Values estimated by a neural network for known or invented materials (not simulated directly)

AgBaSbSe3 (I-4m2) / ML-r2SCAN+rVV10 / heat of formation -0.9 eV atom⁻¹
NbTaAg2O6 (No. 18) / ML-DFT (r2SCAN) / heat of formation -2.2 eV atom⁻¹
Au6Ag20Ga2Ca3 (No. 139) / ML-DFT (r2SCAN) / heat of formation -0.2 eV atom⁻¹
Sc3Cd2PS8 (No. 166) / ML-hybrid DFT (HSE06) / heat of formation -1.3 eV atom⁻¹
W2Pd4Fe8Si4Bi5 (Cmmm) / ML-DFT (r2SCAN) / heat of formation 0.0 eV atom⁻¹
S6H20SrN10 (No. 2) / ML-r2SCAN+rVV10 / heat of formation -0.4 eV atom⁻¹
Co2ScLa (No. 11) / ML-r2SCAN+rVV10 / heat of formation 0.0 eV atom⁻¹
SnZrSr2 (No. 123) / ML-DFT (r2SCAN) / heat of formation -0.3 eV atom⁻¹
AuAg2Sb (No. 63) / ML-DFT (r2SCAN) / heat of formation 0.1 eV atom⁻¹
Eu3U2Ti6O17 (Cm) / ML-r2SCAN+U / heat of formation -3.4 eV atom⁻¹
SrBa3SbSe2 (No. 63) / ML-r2SCAN+rVV10 / heat of formation -1.8 eV atom⁻¹
V6Mn26PO34 (No. 12) / ML-r2SCAN+U / heat of formation -2.0 eV atom⁻¹
Sc2Al2Bi3 (P3m1) / ML-DFT (r2SCAN) / heat of formation -0.3 eV atom⁻¹
NpLaK2Cs2O8F8 (No. 139) / ML-hybrid DFT (HSE06) / heat of formation -2.4 eV atom⁻¹
V12H9ClN4O3 (No. 9) / ML-r2SCAN+rVV10 / heat of formation -1.0 eV atom⁻¹
EuGeAsAu2 (No. 25) / ML-DFT (r2SCAN) / heat of formation -0.6 eV atom⁻¹